Estimates, from a fitted model

Each compound, then its ML-estimated θ_D [K]
B<sub>4</sub>BiRh<sub>4</sub>, 365
B0.1Mo0.9, 445
Pt<sub>5</sub>NiLa, 271
InSbBi, 137
Fe<sub>2</sub>Zn<sub>3</sub>O<sub>6</sub>, 494
molybdenum monocarbide, 756
Pd<sub>5</sub>Fe<sub>2</sub>Tm, 297
RbLuS<sub>2</sub>O<sub>8</sub>, 305